According to ML-r2SCAN meta-GGA, Cr3NiS6 (R-3, no. 148) (remark: without LO-TO splitting) has an ω_max(Γ) of 360 cm^-1.